Estimated by a model fitted to DFT

| formula | method | remark | work of separation [J/m^2] |
|---|---|---|---|
| P-6m2 TaN(10-10) on Pm-3m YbPd(110) | estimated r²SCAN+rVV10 | - | 1.97 |
| Pnma MoGe$_{2}$(101) grown on P$\bar{6}$m2 ZrTe(10$\bar{1}$1) | estimated r²SCAN+rVV10 | - | 2.59 |
| Al3Sc(111) on Mo5Si3(101) (W5Si3 structure) | estimated r²SCAN+rVV10 | this method has passed no lab check, and failed one on pairs that react | 3.36 |
| Immm Na$_{2}$PtO$_{2}$(010) grown on Ia$\bar{3}$ Pr$_{2}$O$_{3}$(110) | estimated r²SCAN+rVV10 | - | 1.28 |